Machine-learning estimates for materials that may not exist

Within ML-r2SCAN+U, monoclinic GdTl₃Lu₄O₁₂ (No. 6) is found to have an electron mass (along c) of 0.43 m_e.